* monoclinic Ag₆Br₅Cl₅O₁₂ (P2₁/c, no. 14), Ag diffusion via vacancies, ion charge: 1, path: the easiest: ML-r²SCAN on a learned potential's paths diffusion energy barrier 0.5 eV